Neural-network predictions (not simulated directly):

rhombohedral GaF3 (10-14) on a cubic BaO (100) substrate | ML-r2SCAN+rVV10 with HSE06 band edges | ΔEv (GaF3 relative to BaO) -6.3 eV
cubic IrAs3 (110) on an InSe (0001) (P-6m2) substrate | ML-r2SCAN+rVV10 with HSE06 band edges | ΔEv (IrAs3 relative to InSe) 1.5 eV
monoclinic HfSe3 (001) on a cubic SrTiO3 (110) substrate | ML-r2SCAN+rVV10 with HSE06 band edges | ΔEv (HfSe3 relative to SrTiO3) 1.2 eV
P212121 BaGeO3(001) on I41/a BaMoO4(001) | ML-r2SCAN+rVV10 with HSE06 band edges | ΔEv (BaGeO3 relative to BaMoO4) 0.4 eV
tetragonal Pb2ZrTiO6 (110) [perovskite (100)] on a cubic NbFeSb (110) substrate | ML-r2SCAN+rVV10 with HSE06 band edges | ΔEv (Pb2ZrTiO6 relative to NbFeSb) -2.3 eV
Fm-3m CaF2(110) on P-3m1 CaZn2P2(0001) | ML-r2SCAN+rVV10 with HSE06 band edges | ΔEv (CaF2 relative to CaZn2P2) -5.7 eV
orthorhombic Na2PtO2 (001) on a cubic C (110) substrate | ML-r2SCAN+rVV10 with HSE06 band edges | ΔEv (Na2PtO2 relative to C) 1.0 eV
Fm-3m MgO(100) on P4/nmm SrTiN2(001) | ML-r2SCAN+rVV10 with HSE06 band edges | ΔEv (MgO relative to SrTiN2) -2.2 eV
I4/mmm Sr2TiO4(001) on Pnnm RuP2(101) | ML-r2SCAN+rVV10 with HSE06 band edges | ΔEv (Sr2TiO4 relative to RuP2) -2.4 eV
cubic PbS (100) on a tetragonal CuPN2 (101) substrate | ML-r2SCAN+rVV10 with HSE06 band edges | ΔEv (PbS relative to CuPN2) 1.1 eV
cubic CuI (110) on a cubic MgSe (100) substrate | ML-r2SCAN+rVV10 with HSE06 band edges | ΔEv (CuI relative to MgSe) 0.7 eV
trigonal MgCl2 (0001) on a trigonal BaMg2As2 (0001) substrate | ML-r2SCAN+rVV10 with HSE06 band edges | ΔEv (MgCl2 relative to BaMg2As2) -5.3 eV